Approximate values from a learned model for materials that may not exist (not first-principles results):

ML-r2SCAN meta-GGA run on trigonal AuAcAsH(10-11) (P3m1, #156) finished: ionisation energy = 3.8 eV
ML-r2SCAN meta-GGA run on monoclinic Sb2SeS2(001) (C2/m, #12) finished: ionisation energy = 5.6 eV
ML-r2SCAN meta-GGA run on C11H11FN2OS (P-1), (001) surface finished: ionisation energy = 5.4 eV
ML-r2SCAN meta-GGA run on rhombohedral Mg2Ge3O8(0001) (R-3m, #166) finished: ionisation energy = 5.5 eV
ML-r2SCAN meta-GGA run on monoclinic Sc2SnS5 (scandium tin sulfide) (C2/m, #12), (20-1) face finished: ionisation energy = 6.6 eV
ML-r2SCAN+U+rVV10 run on KRbAsPO6 (Pbcm), (120) surface finished: ionisation energy = 6.3 eV
ML-r2SCAN meta-GGA run on monoclinic BeZn14Hg9Te24 (beryllium zinc mercury telluride) (P2_1/c, #14), (10-1) face finished: ionisation energy = 5.3 eV
ML-r2SCAN meta-GGA run on trigonal Pb2Cu4In4TiCa3O17(11-20) (P3m1, #156) finished: ionisation energy = 4.9 eV